Estimated by a model fitted to DFT

ML-r2SCAN+rVV10 run on Os(0001)/Mo2N(101) interface (remark: this method has passed no lab check, and failed one on pairs that react) finished: work of interfacial separation per unit area = 4.53 J m⁻²
ML-r2SCAN+rVV10 run on film of Cs(100) on Ti4O5(100) finished: interface separation energy = 0.75 J m⁻²
ML-r2SCAN+rVV10 run on film of CdBr2(0001) [4H polytype] on CuInSe2(101) finished: interface separation energy = 0.17 J m⁻²
ML-r2SCAN+rVV10 run on Pm-3m NdB6(111) on P63/mmc Co(0001) finished: interface separation energy = 2.97 J m⁻²